Within ML-r2SCAN meta-GGA, the (112) surface of Pr3Hf4Si5Sb3Pt4 (space group P4mm) is found to have a work function of 4.0 eV.
A (0 0 1)-oriented surface of tetragonal ZrGe (space group I41/amd, #141) was studied in ML-r2SCAN meta-GGA, where its work function equals 3.5 eV.